According to ML-DFT (r2SCAN), amorphous Co–Hf–B (85 at.% Co, 9 at.% Hf and 6 at.% B) (remark: a learned potential made the glass; the modulus is about 15% above a fully relaxed glass's) has a Young's modulus E of 154 GPa.
At the ML-r²SCAN+rVV10 level, the (0001) surface of Ag2Sr2Se3 (space group R-3m) shows a surface energy γ of 0.47 J/m^2.
According to ML-DFT (r2SCAN), LaAuO2 (space group P21/m) has an estimated E_g of 2.26 eV.
According to ML-r²SCAN+rVV10, CsAuTe (space group Pmma) has a m_e* of 0.38 mₑ.
According to ML-r²SCAN+rVV10, the Na2O(111)/AgScSe2(10-10) interface (remark: this method failed a lab check) has an ideal work of separation (W_sep) of 0.34 J/m^2.
At the ML-hybrid DFT (HSE06) level, PbAsO2Cl (space group C2/c) shows an estimated E_g of 3.98 eV.
At the ML-DFT (r2SCAN) level, In3Ga3Se5S3 (space group P3m1) shows a m_e* of 0.209 mₑ.
At the ML model of the study of adsorption in HSE06+D4 (starting from r²SCAN's structures) level, a (121) slab of Ca3Al4 (space group Immm) shows an adsorption energy of hydrogen from HSE06 with the D4 dispersion correction of -0.76 eV.
According to ML-DFT (r2SCAN), calcium imide (space group P2) (remark: without LO-TO splitting) has an ω_max(Γ) of 3328 cm⁻¹.
At the ML-r²SCAN+rVV10 level, the PtTe(0001)/ScPdSb(110) interface (remark: this method failed a lab check) shows an ideal work of separation (W_sep) of 1.04 J/m^2.
At the ML-r²SCAN+U level, LiCuNiF6 (space group P-31c) shows a shear modulus of elasticity of 46.1 GPa.
According to ML-r²SCAN+rVV10, 1L GaS contacted by Al(110) has an unrelaxed work of separation W_sep of 0.32 J/m^2.
According to ML-HSE06 + spin-orbit coupling, the interface of MgS with Mg0.5Cd0.5S, pseudomorphic on InP(110) (remark: this method failed a lab check) has a valence band offset of MgS with respect to Cd0.5Mg0.5S of -0.41 eV.
According to ML-r²SCAN with HSE06 band edges, a Sc3FeC4/N-terminated diamond(001) Schottky contact (remark: this method failed a lab check) has an n-type SBH of 3.43 eV.
At the ML-r²SCAN+rVV10 level, Cs3KSe4 (space group Immm) shows a bulk modulus K of 15.5 GPa.
According to ML-DFT (r2SCAN), CuCrTiS4 (space group P2) has a formation enthalpy of -1.09 eV/atom.
According to ML-DFT (r2SCAN), a neutral P monovacancy (V_{P}) in Sc5P4Se (space group I4/m) (P-rich) has an energy of formation of 3.79 eV.
According to ML-DFT (r2SCAN), HgBGaAsPTe (space group Cm) has a bulk modulus K of 71 GPa.
According to ML-DFT (r2SCAN), Ca2Co3Ni2B2Ir (space group R3m) has a plasma frequency of 2.26 eV.
According to ML-DFT (r2SCAN), a (11-20) slab of Tl2(GeAs2)3 (space group R-3c) has a surface energy γ of 0.32 J/m^2.
At the ML-DFT (r2SCAN) level, RbLi2(BH4)3 (space group P6222) shows a formation enthalpy of -0.36 eV/atom.
At the ML-r²SCAN+D4 level, Ho2GeI2 (space group R-3m) shows a shear modulus of elasticity of 16.3 GPa.
At the ML-r²SCAN+rVV10 level, amorphous Ge–Si–Te–Se (23 at.% Ge, 13 at.% Si, 53 at.% Te and 11 at.% Se) (remark: a learned potential made the glass) shows a ρ of 4.82 g/cm³.
According to ML-DFT (r2SCAN), Te dissolved in Rh at 550 K has a free energy change per solute atom on segregation from the bulk to grain boundaries of -0.93 eV.